Calculated results with some random noise added

approximate DFT-HSE06 predicts that a hydrogen interstitial complexed with carbon incorporated on the oxygen sublattice (Hᵢ–C_O) in β-Ga₂O₃ [C2/m, No. 12] (remark: C_O–H_i(+5) may not be converged; the host may rearrange around C_O–H_i(+5)) has a (+5/+3) level relative to the valence band maximum of 1.29 eV.

approximate DFT-HSE06 predicts that F on O's site next to a vacancy of Hf in HfO2 [Pca21] (remark: the host may rearrange around F_O–v_Hf(0); F_O–v_Hf can rearrange into a lower defect) has a (0/-1) level relative to the valence band maximum of 1.76 eV.